Output of a DFT surrogate for possibly hypothetical materials:

amorphous Sc57Hf29La14 oxide was studied in ML-r2SCAN with HSE06's shift (remark: a learned potential made the glass; this method failed a lab check), where its predicted Tauc gap energy ET equals 5.43 eV.
Within ML-r²SCAN, CrNa3Nb22Se24Te8 (P3m1) (remark: without LO-TO splitting) is found to have an ω_max(Γ) of 311 cm^-1.
Within ML-r2SCAN+rVV10, the (0001) Ir2NiPt2Zn4 surface (P-3m1) is found to have a γ_surf of 1.79 J/m².
AgSb2As (P4mm) was studied in ML-r2SCAN+rVV10, where its plasma energy equals 6.51 eV.
erbium monosulfide on aluminum phosphide (110) was studied in ML-r²SCAN, where its interfacial energy equals 0.48 J/m².
Within ML-r2SCAN+rVV10, CuGe2Sb2 (P-3m1) is found to have a formation enthalpy of 0.12 eV/atom.
Mg2NP3Si2 (P-1) was studied in ML-r2SCAN+rVV10, where its isotope-pure κph at room temperature, averaged over directions (BTE, r2SCAN) equals 13.6 W/(m·K).
Co4Ga3TaY2 (P-4m2) was studied in ML-r²SCAN, where its plasma energy equals 2.18 eV.
Within ML-r2SCAN+rVV10, the (10-13) InMoSe2 surface (P63/mmc) is found to have a γ_surf of 0.53 J/m².
Within ML-r²SCAN, the (111) Ir7La surface (Fm-3m) is found to have a work function of 4.21 eV.
Within ML-HSE, O2PbSr (P4/nmm) is found to have a predicted band gap Eg of 1.92 eV.
Within ML-HSE, the (100) BaFMgSb surface (P4/nmm) (from the bulk band edges) is found to have an IP of 3.97 eV.
Within ML-r2SCAN+rVV10 with HSE06 band edges, dysprosium oxide (110) [Ia-3] contacted by SrAg5(10-10) [P6/mmm] (remark: this method failed a lab check; 4f levels left out) is found to have a Schottky barrier Φn of 1.61 eV.
Within ML-r2SCAN+rVV10, a tetrapalladium sulfide (100) [P-421c]/rubidium fluoride (100) [Fm-3m] stack (remark: this method failed a lab check) is found to have a W_sep of 0.61 J/m².
Within ML-HSE, I4KP3 (P21/c) is found to have a predicted band gap Eg of 2.56 eV.
Within ML-r2SCAN+rVV10, Ho3ONSe2 (C2/m) is found to have a formation enthalpy of -2.65 eV/atom.